Values estimated by a neural network for known or invented materials (not simulated directly).

With ML-r²SCAN+rVV10 and r²SCAN, we obtain for Ga<sub>4</sub>AsP<sub>3</sub> in P-43m, No. 215 a size of hydrostatic d of 0.00 pC/N.

With ML-r²SCAN+rVV10 and r²SCAN, we obtain for MgCd<sub>2</sub>S<sub>3</sub> in Imm2, No. 44 a size of hydrostatic d of 0.03 pC/N.

With ML-r2SCAN, we obtain for F7 Kr2 Sc1 in P4mm a size of hydrostatic d of 2.20 pC/N.

With ML-r²SCAN+U and HSE06, we obtain for CoYTeO<sub>6</sub> in P4<sub>2</sub>nm, No. 102 a size of hydrostatic d of 1.28 pC/N.

With ML-r2SCAN, we obtain for Sr<sub>2</sub>BiAc<sub>3</sub>O<sub>8</sub> in R3m, No. 160 a size of hydrostatic d of 5.84 pC/N.

With ML-r²SCAN and HSE06, we obtain for In1 La3 Mn1 S7 in P6₃ a size of hydrostatic d of 14.99 pC/N.

With ML-r2SCAN, we obtain for Ba3Y4O9 in R32 a size of hydrostatic d of 0.05 pC/N.

Calculations on CuBeAl<sub>2</sub>GeAs<sub>3</sub>S<sub>2</sub> in C222, No. 21 with ML-r2SCAN yield a size of hydrostatic d of 0.11 pC/N.

Calculations on Ag<sub>2</sub>MgGeTe<sub>4</sub> in I-42m, No. 121 with ML-r²SCAN+rVV10 and r²SCAN yield a size of hydrostatic d of 0.00 pC/N.

Calculations on C<sub>24</sub>H<sub>20</sub>BK in I-42m, No. 121 with ML-r²SCAN+rVV10 and r²SCAN yield a size of hydrostatic d of 0.00 pC/N.

Calculations on SrHgTeO in R3, No. 146 with ML-r²SCAN+rVV10 and r²SCAN yield a size of hydrostatic d of 2.66 pC/N.

With ML-r2SCAN, we obtain for Ta<sub>2</sub>Pt<sub>2</sub>InSb in Pm, No. 6 a size of hydrostatic d of 0.13 pC/N.

With ML-r2SCAN, we obtain for KHTeOBr<sub>4</sub> in P2<sub>1</sub>, No. 4 a size of hydrostatic d of 5.16 pC/N.

Calculations on AgHTeOF4 in P21 with ML-r2SCAN yield a size of hydrostatic d of 2.35 pC/N.

With ML-r²SCAN+rVV10 and r²SCAN, we obtain for GaPSe<sub>3</sub>S in P1, No. 1 a size of hydrostatic d of 1.24 pC/N.

Calculations on MgIn<sub>2</sub>SiP<sub>4</sub> in Pc, No. 7 with ML-r²SCAN+rVV10 and r²SCAN yield a size of hydrostatic d of 0.30 pC/N.

With ML-r2SCAN, we obtain for MgTeO<sub>3</sub>·6H<sub>2</sub>O in R3, No. 146 a size of hydrostatic d of 6.35 pC/N.

Calculations on PbZrSi<sub>3</sub>O<sub>9</sub> in P-6c2, No. 188 with ML-r2SCAN yield a size of hydrostatic d of 0.00 pC/N.

Calculations on Sc2S2InSb in I-42d with ML-r2SCAN yield a size of hydrostatic d of 0.89 pC/N.

Calculations on Ba<sub>7</sub>HgAl<sub>16</sub>O<sub>32</sub> in P1, No. 1 with ML-r²SCAN and HSE06 yield a size of hydrostatic d of 3.32 pC/N.

With ML-r²SCAN+rVV10 and r²SCAN, we obtain for Rb<sub>6</sub>MgSe<sub>4</sub> in P6<sub>3</sub>mc, No. 186 a size of hydrostatic d of 7.87 pC/N.

With ML-r2SCAN, we obtain for BaSrAl<sub>4</sub>O<sub>8</sub> in Imm2, No. 44 a size of hydrostatic d of 5.59 pC/N.

With ML-r²SCAN+rVV10 and r²SCAN, we obtain for Cs<sub>2</sub>RbGa<sub>9</sub>Sb<sub>12</sub> in C222, No. 21 a size of hydrostatic d of 0.11 pC/N.

Calculations on BaSi<sub>2</sub>S<sub>3</sub> in Pm, No. 6 with ML-r²SCAN and PBEsol+U yield a size of hydrostatic d of 3.12 pC/N.

With ML-r²SCAN+U and HSE06, we obtain for FeSeF in Pmn2<sub>1</sub>, No. 31 a size of hydrostatic d of 3.73 pC/N.

Calculations on AgZn<sub>2</sub>GaSe<sub>2</sub>S<sub>2</sub> in Cm, No. 8 with ML-r²SCAN+rVV10 and r²SCAN yield a size of hydrostatic d of 1.01 pC/N.

With ML-r2SCAN, we obtain for BaSc<sub>2</sub>F<sub>8</sub> in C2, No. 5 a size of hydrostatic d of 5.06 pC/N.

Calculations on Be<sub>12</sub>ZnHg<sub>2</sub>Te<sub>10</sub>Se<sub>5</sub> in P2<sub>1</sub>, No. 4 with ML-r²SCAN+rVV10 and HSE06 yield a size of hydrostatic d of 0.57 pC/N.

Calculations on Ba<sub>2</sub>ScInS<sub>5</sub> in Cmc2<sub>1</sub>, No. 36 with ML-r²SCAN+rVV10 and r²SCAN yield a size of hydrostatic d of 3.42 pC/N.

Calculations on SrGa2O4 in Cmc21 with ML-r2SCAN yield a size of hydrostatic d of 4.46 pC/N.

Calculations on lithium hydrogen sulfate (LiHSO<sub>4</sub>) in P1, No. 1 with ML-r2SCAN yield a size of hydrostatic d of 2.51 pC/N.

With ML-r2SCAN, we obtain for CsMg<sub>3</sub>Sc<sub>2</sub>ZnP in Cm, No. 8 a size of hydrostatic d of 1.27 pC/N.